Estimated by a model fitted to DFT

β-gallium oxide (No. 12), Br_O–Si_Ga pair
functional: surrogate DFT-HSE06
E_bind (Br_O[+1] + Si_Ga[+1] -> (Br_O-Si_Ga)[+2], positive if bound): -0.95 eV

m-hafnium oxide, Ag_Hf–Ba_Hf pair
functional: ML-predicted DFT-HSE06
E_bind (Ag_Hf[-1] + Ba_Hf[-1] -> (Ag_Hf-Ba_Hf)[-2], positive if bound): 1.4 eV

GaAs (F-43m), I migration by the vacancy mechanism, zinc-blende, on As's site, paired with a vacancy of As, charge +3
functional: surrogate DFT-HSE06
migration barrier: 2.7 eV

θ-alumina, C_Al–Li_i pair
functional: ML-predicted DFT-HSE06
E_bind (neutral pair from neutral constituents, positive if bound): 3.51 eV